Task: estimate the ML-r²SCAN result for orthorhombic Ti3AsNH in Cmcm.
Answer: Poisson ratio (ν) 0.267